These calculated values have been blurred a little, so none is exact

LaAlO3 (R-3c), Hf migration by the interstitial mechanism, rhombohedral, charge +2, unpaired electrons: 2
functional: approximate r²SCAN
remark: In HSE06 the form with 0 unpaired electrons is 0.05 eV lower, and its own barrier is 2.66 eV
3D migration barrier: 2.39 eV

magnesium oxide (MgO) (Fm3̄m), interstitial Fe diffusion, rock-salt, q=0, unpaired electrons: 2
functional: approximate HSE
3D migration barrier: 0.14 eV

silicon carbide (SiC) (P6₃mc), diffusion of the Sb_Si-V_Si complex, 4H, q=-2, unpaired electrons: 1
functional: approximate HSE
migration energy along at least the [1 2 0] direction: 2.63 eV

calcium fluoride (CaF₂) (Fm3̄m), interstitial As diffusion, fluorite-type, q=+3
functional: approximate r²SCAN
remark: 3 of the search's elastic bands or relaxations gave no result, which could hide a lower path; r2SCAN's barrier changed by -0.37 eV from the smaller supercell to the larger, so it may not be converged in the cell's size; The lowest form's or the saddle's largest moves, in the smaller cell and then in HSE06, add up to over 0.8 Å, so HSE06's value is less sure
3D migration barrier: 2.41 eV

LiTaO3 (R3c), Ni migration by the interstitial mechanism, rhombohedral, charge 0
functional: approximate HSE
Em in the (0 0 1) plane: 0.76 eV

Ga2O3 (C2/m), Sn migration by the vacancy mechanism, β-phase, on Ga's site, paired with a vacancy of Ga, charge -2
functional: approximate r²SCAN
remark: r2SCAN's barrier changed by -0.33 eV from the smaller supercell to the larger, so it may not be converged in the cell's size
migration energy along [0 1 0]: 2.57 eV

InP (F-43m), Hf migration by the vacancy mechanism, zinc-blende, on In's site, paired with a vacancy of In, charge -2
functional: approximate HSE
3D migration barrier: 1.57 eV

beryllium oxide (BeO) (P6₃mc), diffusion of the F_O-V_O complex, wurtzite, q=+1
functional: approximate HSE
remark: At the highest saddle the closed shell isn't the lowest electronic state
Em in the (0 0 1) plane: 5.48 eV

Sc2O3 (Ia-3), Ta migration by the interstitial mechanism, bixbyite, charge +5
functional: approximate r²SCAN
remark: r2SCAN's barrier changed by -0.33 eV from the smaller supercell to the larger, so it may not be converged in the cell's size
3D migration barrier: 3.39 eV

silicon (Si) (Fd3̄m), diffusion of the C_Si-V_Si complex, diamond-cubic, q=-1, unpaired electrons: 1
functional: approximate r²SCAN
3D migration barrier: 3.04 eV

GaSb (F-43m), Mg migration by the interstitial mechanism, zinc-blende, charge +2
functional: approximate r²SCAN
3D migration barrier: 0.9 eV

zinc oxide (ZnO) (P6₃mc), interstitial Br diffusion, wurtzite, q=+1
functional: approximate r²SCAN
remark: In r2SCAN a form with the displaced host atom further from the guest, or the host further rearranged, lies up to 0.2 eV below the lowest compact form
Em in the (0 0 1) plane: 0.06 eV